Rough figures, taken from calculations and perturbed at random.

Using approximate r2SCAN, we find that the migration energy barrier along the [0 1 0] direction for diffusion of interstitial Sn in YF3 (yttrium fluoride) (Pnma, orthorhombic, neutral) is 0.85 eV.
Density functional theory with approximate r2SCAN+rVV10 (Ansatz, mesh ang: 32) puts the segregation energy normalised per defect for a Σ11(113) grain boundary in Co with N in hole 1, in a 2-fold cell at -0.37 eV.
Result for diffusion of interstitial Cr in La2O3 (lanthanum oxide) (P-3m1, hexagonal, +3 charge state, unpaired electrons: 3) (remark: The lowest form's or the saddle's largest moves, in the smaller cell and then in HSE06, add up to over 0.8 Å, so HSE06's value is less sure), approximate HSE06 level, migration barrier in the (0 0 1) plane: about 1.27 eV.
Method: approximate r2SCAN; property: (0/2-) level relative to the valence band maximum; structure: Al_Zr-La_Zr in HfZrO4 (HZO) (Pc, modeled as an ordered alloy) (remark: the host may rearrange around Al_Zr–La_Zr(0)); value: 0.48 eV.
Checked the approximate HSE06 binding energy (positive means attraction) for neutral pair from neutral constituents for Mg on Si's site next to Mg on Si's site in β-Si3N4 (P63/m) (remark: the host may rearrange around Mg_Si–Mg_Si(0)) and got 1.88 eV.
With exchange and correlation described by approximate HSE06, the binding energy (positive means attraction) for neutral pair from neutral constituents for Y_Ca-H_i in α-calcium fluoride is 4.30 eV.
Within approximate r2SCAN+rVV10, the work of adhesion (W_ad) for a two-layer PdTe slab (remark: this method failed a lab check: work of separation) comes to 0.91 J/m².
Result for MoSi2/AlN(10-10) (remark: this method failed its lab check), approximate r2SCAN with HSE06 band edges level, Schottky barrier height for electrons: about 2.0 eV.
Evaluating the shift of the VBO and CBO (In0.5Al0.5As − InP) for Sb in place of As or P at the interface of In0.5Al0.5As on InP(001) (0.72×10¹⁴ per cm²) with approximate r2SCAN gives -0.02 eV.
The short answer is that the approximate r2SCAN binding energy (positive means attraction) for (S_Si-Zn_Si)^{+} from S_Si^{2+} + Zn_Si^{-} for S_Si-Zn_Si in diamond cubic silicon (Fd-3m) is 1.68 eV.
Turning to Ge_Si-O_N in β-silicon nitride (P63/m), the approximate HSE06 (+/-) level's depth below the conduction band minimum amounts to 2.6 eV.
Q: What is the approximate r2SCAN+rVV10 with HSE06 band edges conduction-band edge of Sb2Te3 above that of ZrNCl for the 2D heterostructure Sb2Te3/ZrNCl? A: -0.22 eV.
For a vacancy of O next to a vacancy of Ti in tetragonal SrTiO3 (I4/mcm) (remark: sensitive to the host's soft mode; the perfect host can distort, which the reference lacks; the host may rearrange around v_O–v_Ti(0); the host may rearrange around v_Ti(0); v_Ti can rearrange into a lower defect), the binding energy (positive means attraction) for neutral pair from neutral constituents at the approximate HSE06 level of theory is about 5.24 eV.
Estimated binding energy (positive means attraction) for (Vac_Ge-Vac_O)^{+} from Vac_Ge^{-} + Vac_O^{2+} for Vac_Ge-Vac_O in rutile germanium dioxide (P42/mnm) (remark: the host may rearrange around v_Ge–v_O(+1); v_Ge–v_O can rearrange into a lower defect; the host may rearrange around v_Ge(-1); v_Ge can rearrange into a lower defect) (approximate r2SCAN): about 3.0 eV.
The table lists the approximate HSE06 binding energy (positive means attraction) for neutral pair from neutral constituents for B_Si-B_Si in alpha-quartz silica (remark: the host may rearrange around B_Si–B_Si(0)) as about 2.4 eV.
System: substitutional In on Ge site 7 (3 Ti, 2 Ge and 1 Si neighbors) in plane 1 of the amorphous Ti0.50(Si,Ge)0.50/Si0.5Ge0.5 contact (wide sample 3); functional: approximate r2SCAN (VASP, unrelaxed); segregation energy relative to the bulk: about -1.65 eV.
If approximate r2SCAN (Ansatz, relaxing) is used for a Σ5(310) grain boundary in Mo with C in hole 2 and C for its roomy atom, in a 2-fold cell, the resulting segregation energy normalised per defect is about -0.18 eV.
